The following values are all machine-learning estimates of the named functional's results, rather than calculations or measurements. Some random noise has been added.

Checked the ML-estimated HSE06 neutral-pair binding energy (positive when the pair is more stable than its separate neutral parts) for one Co atom in an interstitial position adjacent to substitutional Li on the Mo site in MoS2 (P63/mmc) and got about 2.48 eV.
We report the ML-estimated HSE06 neutral-pair binding energy for the Cl_O substitutional defect as a nearest neighbour of Bi occupying one O site in SnO2 as about 0.60 eV.
At the ML-estimated HSE06 level, the pair stabilization energy (energy saved by combining two neutral defects into a neutral complex) for the As-on-O substitution as a nearest neighbour of interstitial O in Hf0.5Zr0.5O2 in hafnia's polar orthorhombic form, with Hf and Zr in alternate (001) planes is 2.27 eV.
Modelling the 1NN complex of H occupying one O site with As at a site normally held by O in SnO2 (P42/mnm) (remark: all defects neutral) with ML-estimated HSE06, one finds that the defect-defect binding energy is 0.3 eV.
The ML-estimated HSE06 data give the pair binding strength (energy by which the neutral pair lies below its separate neutral constituents) for the nearest-neighbour pair of the O monovacancy and Br at a site normally held by O in bixbyite Sc2O3 as -0.3 eV.
[ML-estimated HSE06] The pair binding energy (energy of the isolated neutral defects minus that of the neutral pair) for the Se_S substitutional defect directly beside the Ru-on-Mo substitution in bulk 2H-MoS2 is about 0.1 eV.
Q: What is the ML-estimated HSE06 neutral binding energy (referenced to the two isolated neutral defects, positive if pairing is favoured) for interstitial N and an interstitial Hf atom on neighbouring sites in zinc-blende ZnS? A: 5.4 eV.
If ML-estimated HSE06 is used for the 1NN complex of the S_O substitutional defect with S on the O sublattice in bixbyite In2O3, the resulting binding energy (cost of moving the two defects far apart, all species neutral) is -0.3 eV.
Question: For the nearest-neighbour pair of an extra Zn atom on the monolayer and the Br_S substitutional defect in monolayer MoS2, what is the neutral-state binding energy in ML-estimated HSE06? Answer: about 2.1 eV.
